Estimates for ideal, clean interfaces

We ran ML-r2SCAN+rVV10 on tetragonal Ta2Se(001) on top of rock-salt ThP(100) and found that its work of separation is 0.7 J/m².

When monoclinic Ni3Sn4(001) on top of cubic CdS(110) is calculated with ML-r2SCAN+rVV10 (remark: this method failed a lab check: work of separation), the work of separation is 0.9 J/m².

We ran ML-r2SCAN+rVV10 on cubic YbHg(111) on top of D03 Fe3Si(111) and found that its work of separation is 2.3 J/m².

We ran ML-r2SCAN+rVV10 on tetragonal Ca4Sb2O(001) on top of trigonal La2O2Se(01-11) and found that its work of separation is 0.5 J/m².

We ran ML-r2SCAN+rVV10 on pyrite-type PtAs2(110) on top of cubic BaF2(110) and found that its work of separation is 0.5 J/m².

When half-Heusler HoAuSn(110) on top of tetragonal BiOCl(001) is calculated with ML-r2SCAN+rVV10, the work of separation is 0.7 J/m².

We ran ML-r2SCAN+rVV10 on CuAu(101) on CoSi(110) (remark: this method has passed no lab check, and failed one on pairs that react) and found that its work of separation is 2.5 J/m².

When hexagonal TiSe(10-10) on top of cubic TiC(100) is calculated with ML-r2SCAN+rVV10, the work of separation is 0.9 J/m².

When cubic ScB12(110) on top of L10 NbIr(101) is calculated with ML-r2SCAN+rVV10, the work of separation is 4.5 J/m².

We ran ML-r2SCAN+rVV10 on P4/mmm NbIr(100) on P63/mmc Dy(10-11) and found that its work of separation is 4 J/m².

We ran ML-r2SCAN+rVV10 on I4/mmm In(110) on P63/mcm Sc5Si3(0001) and found that its work of separation is 2.2 J/m².

When WC-type ZrTe(10-10) on top of cubic Ca3SnO(110) is calculated with ML-r2SCAN+rVV10 (remark: this method failed a lab check: work of separation), the work of separation is 0.8 J/m².

We ran ML-r2SCAN+rVV10 on A15 Nb3Au(100) on top of orthorhombic TcP3(100) (remark: this method failed a lab check: work of separation) and found that its work of separation is 3.7 J/m².

We ran ML-r2SCAN+rVV10 on P-3m1 Hf2N2S(0001) on Fm-3m Rb2O(111) and found that its work of separation is 0.4 J/m².

We ran ML-r2SCAN+rVV10 on tetragonal Nb5Ge3(211) on top of orthorhombic CaAg(010) and found that its work of separation is 1.8 J/m².

When I4/mcm Co2B(101) on P63/mmc LiO(10-10) is calculated with ML-r2SCAN+rVV10 (remark: this method failed a lab check: work of separation), the work of separation is 1 J/m².

When η′-Cu6Sn5(001) on top of fcc Pd(110) is calculated with ML-r2SCAN+rVV10, the work of separation is 3.5 J/m².

We ran ML-r2SCAN+rVV10 on P42/nmc Nb4O5(100) on Pm-3m ZrIr3(100) and found that its work of separation is 4.5 J/m².

We ran ML-r2SCAN+rVV10 on tetragonal Ta5Ge3(110) on top of orthorhombic BaI2(101) (remark: this method failed a lab check: work of separation) and found that its work of separation is 0.9 J/m².

We ran ML-r2SCAN+rVV10 on I41md NbP(101) on P63/mmc Ti2AlC(0001) and found that its work of separation is 4.8 J/m².

We ran ML-r2SCAN+rVV10 on cubic YbHg(110) on top of bcc Cr(100) and found that its work of separation is 1.9 J/m².

When Ta(110) on NiSi(111) (MnP structure) is calculated with ML-r2SCAN+rVV10 (remark: this method has passed no lab check, and failed one on pairs that react), the work of separation is 4.4 J/m².

We ran ML-r2SCAN+rVV10 on monoclinic Nb2Se3(10-1) on top of orthorhombic CaCl2(010) (remark: this method failed a lab check: work of separation) and found that its work of separation is 0.2 J/m².

When Ce(001) on Ti-terminated Ti5Si3(10−11) is calculated with ML-r2SCAN+rVV10 (remark: this method has passed no lab check, and failed one on pairs that react), the work of separation is 2.9 J/m².

When β-NaN3(01-12) on top of hexagonal Mg3BN3(10-12) is calculated with ML-r2SCAN+rVV10, the work of separation is 0.7 J/m².

When rock-salt HgPo(100) on top of hexagonal WB2(10-12) is calculated with ML-r2SCAN+rVV10, the work of separation is 1.6 J/m².

When hexagonal La(0001) on top of oP10-CrB4(001) is calculated with ML-r2SCAN+rVV10, the work of separation is 3.3 J/m².

We ran ML-r2SCAN+rVV10 on β-WP2(111) on top of TiSi2(010) (Fddd) and found that its work of separation is 2.6 J/m².

We ran ML-r2SCAN+rVV10 on orthorhombic Pd7Se4(010) on top of tetragonal SnO(001) (remark: this method failed a lab check: work of separation) and found that its work of separation is 1.2 J/m².

We ran ML-r2SCAN+rVV10 on orthorhombic Nb2C(100) on top of orthorhombic SrSi6N8(100) (remark: this method failed a lab check: work of separation) and found that its work of separation is 3.7 J/m².

When Ir(111) on Mg-terminated MgB2(0001) is calculated with ML-r2SCAN+rVV10 (remark: this method has passed no lab check, and failed one on pairs that react), the work of separation is 3.9 J/m².

When Sr(001) on Si-ended Mo5Si3(110) (W5Si3 structure) is calculated with ML-r2SCAN+rVV10 (remark: this method has passed no lab check, and failed one on pairs that react), the work of separation is 1.7 J/m².